{"formula": "film of TiFe on ZnS (110)", "xc": "ML-r2SCAN with HSE06 band edges", "remark": "this method failed a lab check", "n-type Schottky barrier height [eV]": 0.99}
{"formula": "amorphous Sn69Zn23Al8 oxide", "xc": "ML-r2SCAN+rVV10", "remark": "a learned potential made the glass", "density [g/cm3]": 6.23}
{"formula": "trigonal CuPd2Ir3O6", "sg": "P-3m1, #164", "xc": "ML-r²SCAN", "E_f [eV per atom]": -0.57}
{"formula": "TmRh3B2", "sg": "P6/mmm", "case": "(11-21) surface", "xc": "ML-r²SCAN", "work function [eV]": 4.36}
{"formula": "Nb3Ga on ZnO(0001)", "xc": "ML-r2SCAN with HSE06 band edges", "remark": "this method failed a lab check", "n-type Schottky barrier height [eV]": -0.59}
{"formula": "orthorhombic In2Au (100) surface", "sg": "Pnma, #62", "xc": "ML-r²SCAN", "work function [eV]": 4.14}
{"formula": "InP (110)/MgI2 (01-11) heterojunction", "xc": "ML-r2SCAN+rVV10 with HSE06 band edges", "barrier height for holes going from InP to MgI2 [eV]": 1.04}
{"formula": "BaMg2Sb2 (0001)/RuS2 (100) heterojunction", "xc": "ML-r2SCAN+rVV10 with HSE06 band edges", "barrier height for holes going from BaMg2Sb2 to RuS2 [eV]": 1.02}
{"formula": "BaMgSn3", "sg": "I-4m2", "case": "Sn and Mg on each other's sites, charge: 0", "xc": "ML-r²SCAN", "antisite pair formation energy (nearby sites) [eV]": 0.33}
{"formula": "orthorhombic BaSbO2At", "sg": "Pnma, #62", "xc": "ML-HSE06+D3", "remark": "without LO-TO splitting", "highest optical phonon frequency at Γ [cm⁻¹]": 641}
{"formula": "orthorhombic LiGaCl3", "sg": "Pnma, #62", "xc": "ML-r²SCAN", "E_f [eV per atom]": -1.57}
{"formula": "triclinic SrGaSi5O2N7", "sg": "P-1, #2", "xc": "ML-r²SCAN", "high-frequency dielectric constant": 3.74}
{"formula": "Ta0.51Sc0.49Ox glass", "xc": "ML-r2SCAN with HSE06's shift", "remark": "a learned potential made the glass; this method failed a lab check", "predicted Tauc optical gap [eV]": 4.88}
{"formula": "Al0.7Nb0.16Sn0.14Ox glass", "xc": "ML-r2SCAN+rVV10", "remark": "a learned potential made the glass", "formation energy E_f [eV per atom]": -2.92}
{"formula": "tetragonal Ta6RuRh", "sg": "I4/mmm, #139", "xc": "ML-r²SCAN", "E_f [eV per atom]": -0.30}
{"formula": "amorphous Sc47Hf30La23 oxide", "xc": "ML-r2SCAN+rVV10", "remark": "a learned potential made the glass", "formation energy E_f [eV per atom]": -3.77}
{"formula": "amorphous Ta28Se72", "xc": "ML-r2SCAN with HSE06's shift", "remark": "a learned potential made the glass; this method failed a lab check", "predicted Tauc optical gap [eV]": 1.87}
{"formula": "tetragonal Mg2In3Au2", "sg": "P4/nmm, #129", "xc": "ML-vdW-DF3-opt2", "predicted band gap [eV]": 0.00}
{"formula": "Y2CuAl4O10", "sg": "P21/c", "xc": "ML-r2SCAN and HSE06", "high-frequency dielectric constant": 3.30}
{"formula": "tetragonal Ti6In9Fe4Ir2Pd27", "sg": "P4/mmm, #123", "xc": "ML-r²SCAN", "plasma energy [eV]": 2.60}
{"formula": "orthorhombic Nb4AlSi2As5", "sg": "Cmm2, #35", "xc": "ML-r²SCAN", "bulk modulus [GPa]": 153}
{"formula": "amorphous Sn0.9Hf0.1O1.71N0.19 on GaN", "xc": "ML-r2SCAN with hybrid band edges", "remark": "a learned potential made the glass; this method failed a lab check", "conduction band offset (Sn0.9Hf0.1O1.71N0.19 relative to GaN) [eV]": -0.87}
{"formula": "zinc indium tin oxide glass (Zn0.82In0.11Sn0.07O1.125)", "xc": "ML-r2SCAN+rVV10", "remark": "a learned potential made the glass", "density [g/cm3]": 5.88}
{"formula": "Pt (111) coating on YAlO3 (100)", "xc": "ML-r2SCAN+rVV10", "remark": "this method failed a lab check", "interfacial work of separation [J/m²]": 1.41}
{"formula": "cubic palladium", "sg": "Fm-3m, #225", "case": "tungsten dissolved at low concentration", "xc": "ML-r²SCAN", "solution energy E_sol (elemental solute reference) [eV]": -0.84}
{"formula": "Pt (001) coating on brookite-structured TiO2 (001)", "xc": "ML-r2SCAN+rVV10 with HSE06 band edges", "n-type Schottky barrier height [eV]": 1.12}
{"formula": "KPbF6", "sg": "P-31c", "xc": "ML-HSE06", "predicted band gap [eV]": 3.83}
{"formula": "orthorhombic SmBiAl2O6", "sg": "Imm2, #44", "xc": "ML-r2SCAN+rVV10", "remark": "4f levels left out", "predicted band gap [eV]": 3.79}
{"formula": "β-(In0.125Ga0.875)2O3/β-Al0.75In0.5Ga0.75O3 interface (substrate: β-Al0.25Ga1.75O3(010))", "xc": "an ML model of a dielectric-dependent hybrid + SOC", "remark": "this method failed a lab check", "barrier height for electrons going from β-In0.25Ga1.75O3 to β-Al0.75In0.5Ga0.75O3 [eV]": 0.18}
{"formula": "LaAl0.5Lu0.5O3/Y0.5Bi0.5ScO3 interface (substrate: SrTiO3(001))", "xc": "an ML model of a dielectric-dependent hybrid + SOC", "remark": "this method failed a lab check", "barrier height for holes going from LaAl0.5Lu0.5O3 to Y0.5Bi0.5ScO3 [eV]": -0.83}
{"formula": "orthorhombic BaSi6ON8", "sg": "Imm2, #44", "case": "B_Si", "xc": "ML-r2SCAN with HSE06 band edges", "remark": "further charges may be stable", "(1+/0) level relative to the valence band maximum [eV]": 0.48}
{"formula": "monoclinic Al4SiO8", "sg": "C2/m, #12", "case": "La_Si", "xc": "ML-r2SCAN with HSE06 band edges", "remark": "further charges may be stable", "(0/1-) level relative to the valence band maximum [eV]": 1.72}